Surrogate-model predictions

I41/amd MoB(001) on Im-3m Cr(100) by ML-predicted r2SCAN+rVV10 → work per unit area to separate the interface into two free surfaces 4.17 J/m^2
Cu(100)/V3S(100) by ML-predicted r2SCAN+rVV10 → work per unit area to separate the interface into two free surfaces 3.03 J/m^2
Ru(10-11)/Mo3Si(100) by ML-predicted r2SCAN+rVV10 → work per unit area to separate the interface into two free surfaces 5.47 J/m^2
TiSe2(0001)/LaSeF(10-12) by ML-predicted r2SCAN+rVV10 (remark: this method failed a lab check: work of separation) → work per unit area to separate the interface into two free surfaces 0.48 J/m^2
RuSi(110) covered by Ti(0001) by ML-predicted r2SCAN+rVV10 (remark: this method has passed no lab check, and failed one on pairs that react) → reversible work per unit area to separate the interface into two free surfaces 4.54 J/m^2
LiYF4(112) covered by Pt(001) by ML-predicted r2SCAN+rVV10 (remark: this method failed a lab check: a work of adhesion's change between two substrates) → reversible work per unit area to separate the interface into two free surfaces 0.51 J/m^2
MgGa2O4(001) covered by Na(110) by ML-predicted r2SCAN+rVV10 (remark: this method failed a lab check: a work of adhesion's change between two substrates) → reversible work per unit area to separate the interface into two free surfaces 0.61 J/m^2
Rh(111)/hexagonal Co(10-10) by ML-predicted r2SCAN+rVV10 → work per unit area to separate the interface into two free surfaces 4.26 J/m^2
TaNi2(001)/Ti6O(10-10) by ML-predicted r2SCAN+rVV10 → work per unit area to separate the interface into two free surfaces 4.71 J/m^2
Fm-3m Co2FeAl(110) on I-42d ZnGeAs2(110) by ML-predicted r2SCAN+rVV10 (remark: this method failed a lab check: work of separation) → work per unit area to separate the interface into two free surfaces 2.38 J/m^2
Cr3C2(001)/Li(110) by ML-predicted r2SCAN+rVV10 → work per unit area to separate the interface into two free surfaces 2.1 J/m^2
B6O(10-11)/KCl(100) by ML-predicted r2SCAN+rVV10 → work per unit area to separate the interface into two free surfaces 0.64 J/m^2
AuSn(0001)/ZnO(0001)A by ML-predicted r2SCAN+rVV10 (remark: this method failed a lab check: work of separation) → work per unit area to separate the interface into two free surfaces 1.8 J/m^2
Al(111)/ScB2(10-11) by ML-predicted r2SCAN+rVV10 → work per unit area to separate the interface into two free surfaces 2.38 J/m^2
CaMoO4(112) covered by Tl(0001) by ML-predicted r2SCAN+rVV10 (remark: this method failed a lab check: a work of adhesion's change between two substrates) → reversible work per unit area to separate the interface into two free surfaces 0.43 J/m^2
CuBr(110)/cubic ZnS(110) by ML-predicted r2SCAN+rVV10 → work per unit area to separate the interface into two free surfaces 0.79 J/m^2
InN(0001)B/YVO4(100) by ML-predicted r2SCAN+rVV10 → work per unit area to separate the interface into two free surfaces 1.41 J/m^2
CoGe2(201)/Bi2Te3(0001) by ML-predicted r2SCAN+rVV10 (remark: this method failed a lab check: work of separation) → work per unit area to separate the interface into two free surfaces 0.65 J/m^2
P63/mmc Ru(10-10) on R-3m B(11-20) by ML-predicted r2SCAN+rVV10 (remark: this method failed a lab check: work of separation) → work per unit area to separate the interface into two free surfaces 4.46 J/m^2
Pa-3 PdAs2(110) on Pm-3m LuPd(110) by ML-predicted r2SCAN+rVV10 → work per unit area to separate the interface into two free surfaces 2.66 J/m^2
AgBr(111)/CaMg2N2(0001) by ML-predicted r2SCAN+rVV10 → work per unit area to separate the interface into two free surfaces 0.81 J/m^2
Pm(0001)/Cr5B3(112) by ML-predicted r2SCAN+rVV10 → work per unit area to separate the interface into two free surfaces 3.75 J/m^2
P3m1 CuScS2(11-20) on F-43m CdTe(110) by ML-predicted r2SCAN+rVV10 → work per unit area to separate the interface into two free surfaces 0.6 J/m^2
P4/mmm MnPt(110) on R3c BaB2O4(11-20) by ML-predicted r2SCAN+rVV10 (remark: this method failed a lab check: work of separation) → work per unit area to separate the interface into two free surfaces 0.86 J/m^2
FePt(100)/Nb3B2(100) by ML-predicted r2SCAN+rVV10 → work per unit area to separate the interface into two free surfaces 4.57 J/m^2
Pm-3m AuZn(100) on P-31m CdAs2O6(10-12) by ML-predicted r2SCAN+rVV10 (remark: this method failed a lab check: work of separation) → work per unit area to separate the interface into two free surfaces 2.01 J/m^2
I4/mcm Mo2B(001) on R-3c LaAlO3(01-12) by ML-predicted r2SCAN+rVV10 (remark: this method failed a lab check: work of separation) → work per unit area to separate the interface into two free surfaces 2.06 J/m^2
Co2B(101)/HfSe2(0001) by ML-predicted r2SCAN+rVV10 (remark: this method failed a lab check: work of separation) → work per unit area to separate the interface into two free surfaces 1.04 J/m^2
Cd(0001)/WC(10-11) by ML-predicted r2SCAN+rVV10 → work per unit area to separate the interface into two free surfaces 2.15 J/m^2
Sr2NBr(0001)/CrGeTe3(0001) by ML-predicted r2SCAN+rVV10 → work per unit area to separate the interface into two free surfaces 0.19 J/m^2
AlN(11-20)/Ag2BaSnSe4(001) by ML-predicted r2SCAN+rVV10 → work per unit area to separate the interface into two free surfaces 0.86 J/m^2
VIr3(111)/rhombohedral InSe(0001) by ML-predicted r2SCAN+rVV10 (remark: this method failed a lab check: work of separation) → work per unit area to separate the interface into two free surfaces 1.06 J/m^2